Tm<sub>6</sub>RuO<sub>12</sub> (space group R-3), (11-23) slab by ML-PBEsol -> work function 5.71 eV
MgIrSn<sub>3</sub> (space group C2/m), (40-3) slab by ML-r2SCAN+rVV10 -> work function 4.18 eV
Co8Cu3Ni3Ge2 (space group Imm2), (010) surface by ML-r2SCAN -> work function 4.75 eV
UAsP (space group P4/nmm), (001) surface by ML-r2SCAN -> work function 4.88 eV